ML-DFT (r2SCAN) gives the lanthanum zinc gold carbide La14ZnAuC4 (space group P1) a Pugh's ductility index (B/G) of 2.53.
ML-r²SCAN+rVV10 gives SbSCl9 (space group R-3m) an atomization energy per atom with SOC of 2.25 eV per atom.
ML-DFT (r2SCAN) gives TlCe2PS8 (space group Cm) an electronic band gap at the r2SCAN level without SOC of 0.95 eV.
ML-r²SCAN+U predicts that MoGe2O6 (space group C2/m) has a largest spin magnetic moment in an atom-centered sphere of 1.14 μB.
ML-r²SCAN+rVV10 with HSE06 band edges gives Sc2Se3(001) covered by ScAlN2(010) [wurtzite (10-10)] a ΔEc (ScAlN2 relative to Sc2Se3) of 2.21 eV.
ML-r²SCAN+rVV10 gives Cu3Sn(001) with a Nb6C5(021) overlayer a shortest nearest-neighbor distance across the interface of 2.01 angstrom.
ML-DFT (r2SCAN) gives HfAl2In6Ga3Hg3 (space group P4/mmm) an intensity reflection coefficient at 633 nm of 80.0 %.
ML-r²SCAN+U predicts that the potassium magnesium nickel fluoride K2MgNiF6 (space group P4/mmm) has a mean acoustic wave velocity of 4.04 km/s.
ML-DFT (r2SCAN) predicts that a neutral silicon monovacancy (V_Si) in Mn4Si2N3 (space group P6_3/mmc) has a change in total cell magnetization due to one vacancy of 0.468 μB.
ML-DFT (r2SCAN) gives DyCo2Tm2 (space group I4/mmm) a 33 component of the elastic stiffness tensor in Voigt notation of 103 GPa.
ML-DFT (r2SCAN) predicts that LaAu6In2 intermetallic (space group Immm) has an energy width ΔE of the hyperbolic window of 0.000 eV.
ML-r²SCAN and r²SCAN+rVV10 predicts that the rubidium cadmium arsenide RbCdAs (space group P4/nmm) has a highest polar LO phonon frequency of 177 cm^-1.
ML-DFT (r2SCAN) gives ordered Hf0.25Zr0.75Zn (space group P4/mmm) a Young modulus of 139 GPa.
ML-DFT (r2SCAN) gives YZn5Ag5Pd4Au4 (space group P1) a resistivity scaling figure of merit ρλ for the best axis of 12.7 ×10⁻¹⁶ Ω m².
ML-r²SCAN+rVV10 gives BaCu intermetallic (space group R-3m) a 12 component of the elastic stiffness tensor in Voigt notation of 17 GPa.
ML-r²SCAN+rVV10 gives Si(111) with a LaCu2(10-10) overlayer a shortest nearest-neighbor distance across the interface of 2.28 angstrom.